Surrogate-model predictions

We ran ML-r2SCAN+rVV10 on a film of Co(111) [Fm-3m] on TbMg(100) [Pm-3m] and found that its interface separation energy is 3.25 J/m2.

When a Sb(0001)/MoC(10−11) stack is calculated with ML-r2SCAN+rVV10 (remark: this method has passed no lab check, and failed one on pairs that react), the work of interfacial separation per unit area is 1.54 J/m2.

When a film of ScRh3(111) [Pm-3m] on MgAg(100) [Pm-3m] is calculated with ML-r2SCAN+rVV10, the interface separation energy is 2.79 J/m2.

When a film of Fe2B(001) [I4/mcm] on ZrSi(010) [Cmcm] is calculated with ML-r2SCAN+rVV10, the interface separation energy is 4.48 J/m2.

We ran ML-r2SCAN+rVV10 on a film of CuAu3(111) [Pm-3m] on ZrRh3(111) [Pm-3m] and found that its interface separation energy is 3.7 J/m2.

When a film of ZnGeP2(100) [I-42d] on ZnGa2S4(100) [I-4] is calculated with ML-r2SCAN+rVV10, the interface separation energy is 1.67 J/m2.

We ran ML-r2SCAN+rVV10 on Fm-3m YPo(100) on Fm-3m LaMg3(111) and found that its interface separation energy is 0.95 J/m2.

We ran ML-r2SCAN+rVV10 on a film of Sn(100) [I4_1/amd] on TiO2(100) [P4_2/mnm] (remark: this method failed a lab check: work of separation) and found that its interface separation energy is 0.49 J/m2.

When a film of NiGe(101) [Pnma] on CaIn2P2(0001) [P6_3/mmc] is calculated with ML-r2SCAN+rVV10 (remark: this method failed a lab check: work of separation), the interface separation energy is 2.19 J/m2.

We ran ML-r2SCAN+rVV10 on a film of SrMg(110) [Pm-3m] on Pa(101) [I4/mmm] and found that its interface separation energy is 1.81 J/m2.

We ran ML-r2SCAN+rVV10 on Fd-3m C(110) on R-3 BaSnF6(01-12) and found that its interface separation energy is 0.5 J/m2.

We ran ML-r2SCAN+rVV10 on a film of Mg(0001) [P6_3/mmc] on ScPtSb(110) [F-43m] (remark: this method failed a lab check: work of separation) and found that its interface separation energy is 1.62 J/m2.

When P63/mmc Mg(0001) on I-42d AgGaSe2(110) is calculated with ML-r2SCAN+rVV10 (remark: this method failed a lab check: work of separation), the interface separation energy is 0.92 J/m2.

We ran ML-r2SCAN+rVV10 on a film of CsPbF3(110) [Pm-3m] on Ga2O3(01-12) [R-3c] and found that its interface separation energy is 0.91 J/m2.

We ran ML-r2SCAN+rVV10 on a film of MgPd(110) [Pm-3m] on ZrGe2(010) [Cmcm] and found that its interface separation energy is 2.47 J/m2.

We ran ML-r2SCAN+rVV10 on a film of TiN(100) [Fm-3m] on NbRuSb(100) [F-43m] (remark: this method failed a lab check: work of separation) and found that its interface separation energy is 1.97 J/m2.

We ran ML-r2SCAN+rVV10 on a film of LiH(100) [Fm-3m] on BaZnF4(010) [Cmc2_1] and found that its interface separation energy is 0.58 J/m2.

When a film of YZn(111) [Pm-3m] on Re(10-10) [P6_3/mmc] is calculated with ML-r2SCAN+rVV10, the interface separation energy is 3.62 J/m2.

We ran ML-r2SCAN+rVV10 on a film of TaSi2(0001) [P6_422] on Bi2Se3O10(100) [C2/c] (remark: this method failed a lab check: work of separation) and found that its interface separation energy is 2.36 J/m2.

We ran ML-r2SCAN+rVV10 on a film of Ge(100) [Fd-3m] on CuAlO2(01-12) [R-3m] and found that its interface separation energy is 0.84 J/m2.

We ran ML-r2SCAN+rVV10 on a film of AlB2(10-11) [P6/mmm] on Ir(111) [Fm-3m] and found that its interface separation energy is 4.17 J/m2.

When a film of Al(100) [Fm-3m] on Cu2GeTe3(010) [Imm2] is calculated with ML-r2SCAN+rVV10, the interface separation energy is 0.98 J/m2.

When a TiN(001)/MoO2(100) stack is calculated with ML-r2SCAN+rVV10 (remark: this method has passed no lab check, and failed one on pairs that react), the work of interfacial separation per unit area is 2.07 J/m2.

We ran ML-r2SCAN+rVV10 on a film of MgPd(110) [Pm-3m] on YSi(010) [Cmcm] and found that its interface separation energy is 2.09 J/m2.

When a film of NbO(100) [Pm-3m] on TlAsS2(001) [P2_1/c] is calculated with ML-r2SCAN+rVV10 (remark: this method failed a lab check: work of separation), the interface separation energy is 1.7 J/m2.

We ran ML-r2SCAN+rVV10 on a film of ZnAl2O4(100) [Fd-3m] on SnSe2(0001) [P-3m1] and found that its interface separation energy is 0.3 J/m2.

We ran ML-r2SCAN+rVV10 on a film of HfRu(100) [Pm-3m] on K3Bi(0001) [P6_3/mmc] (remark: this method failed a lab check: work of separation) and found that its interface separation energy is 1.31 J/m2.

When a film of InN(11-20) [P6_3mc] on TaRuSb(110) [F-43m] is calculated with ML-r2SCAN+rVV10, the interface separation energy is 2.43 J/m2.

We ran ML-r2SCAN+rVV10 on a film of Hf5Al3N(10-10) [P6_3/mcm] on NaHoS2(10-14) [R-3m] (remark: this method failed a lab check: work of separation) and found that its interface separation energy is 1.23 J/m2.

When a film of PrHg(111) [Pm-3m] on ScRh3(110) [Pm-3m] is calculated with ML-r2SCAN+rVV10, the interface separation energy is 3.54 J/m2.

When P42/mnm SnO2(101) on P63/mmc InGaO3(0001) is calculated with ML-r2SCAN+rVV10, the interface separation energy is 1.89 J/m2.

We ran ML-r2SCAN+rVV10 on a film of LaRu2(111) [Fd-3m] on RbBr(110) [Fm-3m] (remark: this method failed a lab check: work of separation) and found that its interface separation energy is 0.55 J/m2.